Machine-learning estimates for known or invented materials (not calculations).

When Na₄FeGe₄Ir₃Pd₅Pt₃(10-1) surface [Pm] is calculated with ML-RPBE, the Ead of N using RPBE is 0.20 eV.